The following values are all machine-learning estimates of the named functional's results, rather than calculations or measurements. Some random noise has been added.

The ML-predicted r²SCAN data give the solute segregation energy (energy with the dopant at its preferred interface site less that with it in the semiconductor) for a single vanadium interstitial where VGe2 meets Si(110) (remark: an idealized interface) as -2.1 eV.
The interfacial dopant segregation energy obtained with ML-predicted r²SCAN for interstitial Ti where Hf5Ge3 (Mn5Si3 type) meets Si(110) (remark: an idealized interface) is -2.12 eV.
Within ML-predicted r²SCAN, the interface segregation energy (referenced to the dopant inside the semiconductor, negative if the best interface site attracts it) for Te occupying one Si site at an interface site in the YGe/Si(110) stack (remark: an idealized interface) comes to -2.19 eV.
What does ML-predicted r²SCAN give for the interface segregation energy (referenced to the dopant inside the semiconductor, negative if the best interface site attracts it) of the CaGe/SiGe(100) interface with one vanadium atom in an interstitial position (remark: an idealized interface)? -0.8 eV.
The short answer is that the ML-predicted r²SCAN segregation energy for an interface between Hf5Ge3 and SiGe(100) containing an extra Zn atom between lattice sites (remark: an idealized interface) is -2.67 eV.
Within the ML-predicted r²SCAN approximation, the energy of segregation (dopant at the optimal interface site minus dopant in the semiconductor) for a single Mn interstitial sitting between the Ti5Si3 (Mn5Si3 type) film and the Ge(110) surface (remark: an idealized interface) takes the value about -3.34 eV.
When alpha-FeSi2 (tetragonal) on SiGe(100) with substitutional C at the interface (remark: an idealized interface) is treated with ML-predicted r²SCAN, the minimum segregation energy (interface minus semiconductor interior, at the most favourable site) is -0.18 eV.
For reference, the ML-predicted r²SCAN segregation energy (minimum dopant energy over interface sites minus its energy within the semiconductor) for Sb at a site normally held by Si in the interfacial region of Hf/Si(110) (remark: an idealized interface) is about -1.21 eV.
